Q: What does ML-r²SCAN+rVV10 give for Cs4Ba2Te3S (space group P-1)?
A: The compression modulus is 15.4 GPa.

Q: What does ML-r²SCAN+rVV10 give for Sn(100) on CaMoO4(112) (remark: this method failed a lab check)?
A: The W_sep is 0.39 J/m2.